Predictions of a model fitted to DFT for possibly hypothetical materials.

ML-DFT-HSE06 gives Ag3GaSiO5 (P3) a predicted bandgap of 1.76 eV.